Output of a DFT surrogate (not calculations)

Calculations on B10 Cs4 H4 O19 (space group C2/c, monoclinic) with ML-r²SCAN yield a mean electron mass of 0.6 electron masses. Calculations on amorphous In$_{13.9}$Si$_{12.7}$Al$_{10.9}$O$_{62.5}$ with ML-r2SCAN+rVV10 (remark: a learned potential made the glass) yield a Young's modulus of 98 GPa. Calculations on Al1 Be3 Ge3 In2 N9 (space group Cmm2, orthorhombic) with ML-r²SCAN yield a mean lattice thermal conductivity with one isotope of each element at 300 K by the Boltzmann equation in r2SCAN of 32 W/(m K). With an ML model of a dielectric-dependent hybrid + SOC, we obtain for the KNbO$_{3}$–SrTi$_{0.75}$Zr$_{0.25}$O$_{3}$ heterointerface, strained to BiScO$_{3}$ (001) (remark: this method failed a lab check) a hole barrier from the first layer into the second of 0.1 eV. With ML-HSE06 with spin-orbit coupling where it matters, over all directions, we obtain for Li6PS5At (space group Cc) (carriers: electrons) a mean electron mass of 0.5 electron masses. Calculations on Ca1 Ge2 O10 Sc2 Sn1 (space group P2$_{1}$, monoclinic) with ML-r²SCAN yield an energy of formation of -2.7 eV per atom. Calculations on the (0001) surface plane of Au4 Mg1 Sc3 (space group R$\bar{3}$m, rhombohedral) with ML-r²SCAN yield a work function of 3.7 eV. With ML-r²SCAN, we obtain for Cs1 Rb1 Te3 Ti1 (space group P2$_{1}$/c, monoclinic) (temperature: 300) a mean lattice thermal conductivity with one isotope of each element at 300 K by the Boltzmann equation in r2SCAN of 0.29 W/(m K). Calculations on ZrNi2Si2 on α-Ga2O3(0001) with ML-r2SCAN with HSE06 band edges (remark: this method failed a lab check) yield an electron barrier of 0.2 eV. Calculations on Co(0001) on TiO2(101) (rutile structure) with ML-r2SCAN+rVV10 with HSE06 band edges yield an electron barrier of 0.5 eV. Calculations on Na1 O3 Pd1 (space group P$\bar{1}$, triclinic) with ML-r²SCAN yield a hole mass of 6 m_e. With ML-r²SCAN, we obtain for amorphous La58Ta42 oxynitride with 15% N (remark: a learned potential made the glass) a formation energy of -3.0 eV/atom. With ML-r²SCAN, we obtain for Ge1 Li1 Pt1 (space group Pnma, orthorhombic) a bulk modulus of 106 GPa. Calculations on the Zr$_{3}$Cu/a-ZrO$_{2}$ interface, with 4.5 O/nm² at the interface with ML-r²SCAN (remark: a learned potential made the glass) yield a unrelaxed work of separation of 3.9 J/m². Calculations on As5 Co3 Fe2 Ta10 (space group Pma2, orthorhombic) with ML-r2SCAN+D4 yield a predicted band gap of 0.0 eV. Calculations on B1 Be6 N4 O4 P1 (space group Pnma, orthorhombic) with ML-r2SCAN+rVV10, averaged at 300 K yield a mean hole mass of 1.3 mₑ. With ML-r2SCAN+rVV10 with HSE06 band edges, we obtain for a R$\bar{3}$c Ga$_{2}$O$_{3}$(0001)/R3m MoS$_{2}$(0001) heterostructure a valence offset (film less substrate) of -1.4 eV. Calculations on Ge1 Hf2 O16 Sn1 Ti4 (space group I$\bar{4}$, tetragonal) with ML-r²SCAN yield a mean electron mass of 4 electron masses. With ML-r2SCAN+rVV10, we obtain for O6 Si1 Zr2 (space group C2/m, monoclinic) a bulk modulus of 192 GPa. Calculations on a F$\bar{4}$3m BAs(111)B/P$\bar{3}$1m CdAs$_{2}$O$_{6}$(10$\bar{1}$2) heterostructure, coincidence cell 2 with ML-r2SCAN+rVV10 with HSE06 band edges yield a valence offset (film less substrate) of 3.8 eV. Calculations on the InP(110)–CuAl$_{2}$ interface with ML-r²SCAN yield an interface energy of 0.7 J/m². With ML-r²SCAN, we obtain for Cu1 Ga4 Y2 Zn3 (space group P$\bar{4}$m2, tetragonal) an energy of formation of -0.5 eV per atom. With ML-r²SCAN, we obtain for the (101) surface plane of Fe1 Ga1 Ge1 (space group P4/nmm, tetragonal) a surface energy of 1.1 J/m². With ML-r²SCAN, we obtain for the (20$\bar{1}$) surface plane of Al3 Ga1 O6 (space group P$\bar{1}$, triclinic) a surface energy of 1.1 J/m².